Surrogate-model predictions

compound	space group	case	method	result
zinc-blende indium(III) phosphide	-	Be incorporated on the In sublattice complexed with F incorporated on the P sublattice	ML-HSE06 hybrid DFT	association energy (positive if bound) for ($\mathrm{Be_{In}}$–$\mathrm{F_{P}}$)$^{+1}$ from $\mathrm{Be_{In}}^{-1}$ + $\mathrm{F_{P}}^{+2}$ 1.13 eV
hexagonal gallium(III) nitride	-	F incorporated on the N sublattice complexed with a N vacancy	ML-predicted HSE06 hybrid DFT	association energy (positive if bound) for ($\mathrm{F_{N}}$–$\mathrm{V_{N}}$)$^{+1}$ from $\mathrm{F_{N}}^{0}$ + $\mathrm{V_{N}}^{+1}$ 0.74 eV
bixbyite In2O3	Ia-3	Sr on In's site next to Ti on In's site	ML-predicted HSE06 hybrid DFT	association energy (positive if bound) for ($\mathrm{Sr_{In}}$–$\mathrm{Ti_{In}}$)$^{+1}$ from $\mathrm{Sr_{In}}^{0}$ + $\mathrm{Ti_{In}}^{+1}$ 0.42 eV
monoclinic hafnium dioxide	-	Cu incorporated on the Hf sublattice complexed with Sc incorporated on the Hf sublattice	ML-HSE06 hybrid DFT	association energy (positive if bound) for neutral defects 0.79 eV
zinc-blende ZnSe	-	Mg incorporated on the Zn sublattice complexed with a Cu interstitial defect	ML-HSE06 hybrid DFT	association energy (positive if bound) for ($\mathrm{Mg_{Zn}}$–$\mathrm{Cu_{i}}$)$^{-1}$ from $\mathrm{Mg_{Zn}}^{0}$ + $\mathrm{Cu_{i}}^{-1}$ 0.17 eV
zinc-blende gallium(III) arsenide	F$\bar{4}$3m, cubic	K interstitial defect complexed with an O interstitial defect	ML-estimated HSE06 hybrid DFT	association energy (positive if bound) for ($\mathrm{K_{i}}$–$\mathrm{O_{i}}$)$^{+1}$ from $\mathrm{K_{i}}^{+1}$ + $\mathrm{O_{i}}^{0}$ 0.27 eV
beta-gallia	-	Be incorporated on the Ga sublattice complexed with Ta incorporated on the Ga sublattice	estimated HSE06 hybrid DFT	association energy (positive if bound) for ($\mathrm{Be_{Ga}}$–$\mathrm{Ta_{Ga}}$)$^{+1}$ from $\mathrm{Be_{Ga}}^{-1}$ + $\mathrm{Ta_{Ga}}^{+2}$ 1.08 eV
CuAu-type InGaAs$_2$	-	Hf incorporated on the Ga sublattice complexed with Ti incorporated on the Ga sublattice, atomically ordered alloy	ML-HSE06 hybrid DFT	association energy (positive if bound) for ($\mathrm{Hf_{Ga}}$–$\mathrm{Ti_{Ga}}$)$^{+2}$ from $\mathrm{Hf_{Ga}}^{+1}$ + $\mathrm{Ti_{Ga}}^{+1}$ -0.22 eV
4H-carborundum	-	Sb incorporated on the C sublattice complexed with Sc incorporated on the Si sublattice	estimated HSE06 hybrid DFT	association energy (positive if bound) for ($\mathrm{Sb_{C}}$–$\mathrm{Sc_{Si}}$)$^{+2}$ from $\mathrm{Sb_{C}}^{+2}$ + $\mathrm{Sc_{Si}}^{0}$ 1.26 eV
wurtzite ZnO	P63mc	In on Zn's site next to Nb on Zn's site	ML-HSE06 hybrid DFT	association energy (positive if bound) for ($\mathrm{In_{Zn}}$–$\mathrm{Nb_{Zn}}$)$^{+4}$ from $\mathrm{In_{Zn}}^{+1}$ + $\mathrm{Nb_{Zn}}^{+3}$ -1.28 eV
quartz-type germanium oxide	-	Lu incorporated on the Ge sublattice complexed with a vanadium interstitial defect	ML-predicted HSE06 hybrid DFT	association energy (positive if bound) for Fermi level at the host's own trapped hole's level -0.25 eV
diamond cubic Si	Fd-3m	vanadium (V, which isn't a vacancy) on Si's site next to interstitial Si	ML-predicted HSE06 hybrid DFT	association energy (positive if bound) for ($\mathrm{vanadium_{Si}}$–$\mathrm{Si_{i}}$)$^{+1}$ from $\mathrm{vanadium_{Si}}^{0}$ + $\mathrm{Si_{i}}^{+1}$ 2.1 eV
alpha-aluminium oxide	-	Ca incorporated on the Al sublattice complexed with Sn incorporated on the Al sublattice	surrogate HSE06 hybrid DFT	association energy (positive if bound) for neutral defects 5.57 eV
zinc-blende gallium(III) antimonide	-	C incorporated on the Sb sublattice complexed with Cu incorporated on the Ga sublattice	estimated HSE06 hybrid DFT	association energy (positive if bound) for ($\mathrm{C_{Sb}}$–$\mathrm{Cu_{Ga}}$)$^{-2}$ from $\mathrm{C_{Sb}}^{-1}$ + $\mathrm{Cu_{Ga}}^{-1}$ -0.31 eV
cubic boron nitride	F$\bar{4}$3m, cubic	Mg incorporated on the B sublattice complexed with W incorporated on the B sublattice	ML-HSE06 hybrid DFT	association energy (positive if bound) for E$_F$ at the CBM -0.01 eV
wurtzite aluminium nitride	P6$_3$mc, hexagonal	As incorporated on the Al sublattice complexed with As incorporated on the N sublattice	ML-estimated HSE06 hybrid DFT	association energy (positive if bound) for neutral defects 1.01 eV